Formula	Symmetry	System	Method	Remark	Result
MoC(101̄0)/Al(001) interface	-	-	ML-r2SCAN+rVV10	this method failed a lab check	work of separation W_sep 3.70 J/m²
tetragonal BaSrTi₂O₆(110) [perovskite (100)] grown on rhombohedral TeO₃(0001), fit 2	-	-	ML-r2SCAN+rVV10 with HSE06 band edges	-	E_v(BaSrTi₂O₆) - E_v(TeO₃) 1.50 eV
Ag₂ZnGeTe₄	No. 82	neutral point defect v_Te, Te-rich	ML-r2SCAN+rVV10	-	ΔE_f 1.79 eV
H₇C₇IO₃	No. 157	-	ML-r2SCAN+rVV10	-	E_form -0.25 eV atom⁻¹
K9Na3Al5Bi9	Amm2	-	ML-DFT-HSE06	-	estimated energy band gap 0.78 eV
LaSbS₃	No. 11	S vacancy migration, ion charge: -2, path: the easiest	ML-HSE06 on a learned potential's paths	-	barrier height for migration 0.62 eV
non-crystalline Ti₂₀.₈Si₁₄.₄O₅₃.₈N₁₁	-	-	an ML model of a learned potential	-	volumetric mass density 3.43 g/cm^3
YGaMoO₆	No. 7	-	ML-DFT-r2SCAN	without LO-TO splitting	top zone-centre optical mode 838 cm-1